Values estimated by a neural network for materials that may not exist

| formula | space group | method | remark | result |
|---|---|---|---|---|
| a-Sb<sub>7</sub>Te<sub>93</sub> (at.%) | - | ML-DFT-HSE06 | a learned potential made the glass | estimated band gap excluding tail states 1.06 eV |
| In<sub>2</sub>Cu<sub>4</sub>Sn<sub>6</sub>Pd<sub>3</sub> | #139 | ML-DFT-r2SCAN | - | G 27.1 GPa |
| MgSe | #186 | ML-GW (G0W0 from r²SCAN) | - | estimated band gap 4.67 eV |
| a-(Ta<sub>2</sub>O<sub>5</sub>)<sub>0.653</sub>(BaO)<sub>0.231</sub>(TiO<sub>2</sub>)<sub>0.116</sub> | - | ML-r²SCAN+rVV10 | a learned potential made the glass | modulus of elasticity in tension 81 GPa |
| Y<sub>8</sub>PTe<sub>4</sub>Se<sub>3</sub> | #166 | ML-DFT-HSE06 | - | estimated band gap 0.00 eV |
| AuAl<sub>2</sub> (111)/single-layer BiOCl | - | ML-r²SCAN+rVV10 | - | W<sub>ad</sub> (unrelaxed) 0.35 J/m² |
| BaSr<sub>3</sub>Ag<sub>4</sub>Bi<sub>4</sub> | #10 | ML-r²SCAN+rVV10 | - | incompressibility 43.0 GPa |
| O<sub>4</sub>H<sub>3</sub>Si<sub>3</sub> | #7 | ML-r²SCAN+rVV10 | - | electron effective mass 2.09 m₀ |